Estimates for ideal, clean interfaces

crystal, method, remark, ideal work of separation [J/m²]
ThNiSn (110) grown on silver sulfate (011), estimated r²SCAN+rVV10, -, 1.94
potassium chloride (110) grown on aluminum phosphide (110), estimated r²SCAN+rVV10, -, 0.39
Co2FeAl (110) grown on Ti2GaN (0001), estimated r²SCAN+rVV10, -, 5.1
tantalum diantimonide (001) grown on PtSn2 (110), estimated r²SCAN+rVV10, -, 2.04
"NbPd3 (112) grown on cobalt(II,III) oxide (111)", estimated r²SCAN+rVV10, this method failed a lab check: work of separation, 3.12
tantalum arsenide (001) grown on Ir4Si5 (100), estimated r²SCAN+rVV10, -, 3.29
Pm-3m Pd3Sn(110) on Pbam PbZrO3(001), estimated r²SCAN+rVV10, this method failed a lab check: work of separation, 1.51
indium (101) grown on magnesium antimonide (01-11), estimated r²SCAN+rVV10, this method failed a lab check: work of separation, 0.65
niobium triselenide (001) grown on yttrium dititanate (100), estimated r²SCAN+rVV10, this method failed a lab check: work of separation, 0.57
Mo2GaC (10-10) grown on VIr3 (100), estimated r²SCAN+rVV10, -, 3.72
P3221 SiO2(01-11) on P42/mmc PtS(001), estimated r²SCAN+rVV10, -, 1.07
Ag3Sn (021) grown on tantalum dioxide (100), estimated r²SCAN+rVV10, -, 0.64
SmRh (100) grown on cubic zinc sulfide (100), estimated r²SCAN+rVV10, this method failed a lab check: work of separation, 2.4
P63mc CdS(11-20) on Fm-3m RbBr(100), estimated r²SCAN+rVV10, -, 0.38
PtCoO2 (01-12) grown on beryllium (10-10), estimated r²SCAN+rVV10, -, 2.89
PaIr3 (110) grown on aluminum (111), estimated r²SCAN+rVV10, -, 4.74
iron platinum (001) grown on palladium (111), estimated r²SCAN+rVV10, -, 4.48
tantalum dioxide (110) grown on nickel nitride (11-21), estimated r²SCAN+rVV10, -, 2.13
Pm-3m LaMg(110) on Pnnm OsSb2(110), estimated r²SCAN+rVV10, this method failed a lab check: work of separation, 2.05
SnF3 (100) grown on titanium nickel tin (110), estimated r²SCAN+rVV10, -, 0.94
tantalum (100) grown on magnesium antimonate (100), estimated r²SCAN+rVV10, this method failed a lab check: work of separation, 4.24
barium indate (100) grown on InGaO3 (11-20), estimated r²SCAN+rVV10, -, 2.4
LaPb3 (100) grown on Nb4N5 (001), estimated r²SCAN+rVV10, -, 1.96
nickel subsulfide (10-11) grown on lanthanum oxybromide (001), estimated r²SCAN+rVV10, this method failed a lab check: work of separation, 0.67